formula & space group & method & phonon-limited resistivity at 300 K [μΩ cm] \\
\hline
Mg16S15Cl & I-43m & ML-DFT-r2SCAN & 49 \\
Ag$_{8}$Co$_{5}$Al$_{16}$Mn & #12 & ML-DFT-r2SCAN & 18 \\
fcc tin & - & ML-PBEsol + SOC & 8 \\
LaNi2Sn & Pmma & ML-DFT-PBEsol & 41 \\
PdSi$_{2}$ & #164 & ML-DFT-r2SCAN & 15 \\
NaPd7 & Pnma & ML-PBEsol + SOC & 19 \\
ZrSc$_{2}$N$_{2}$ & #157 & ML-PBEsol + SOC & 34 \\
SnBi$_{4}$Sc$_{5}$ & #87 & ML-DFT-r2SCAN & 24 \\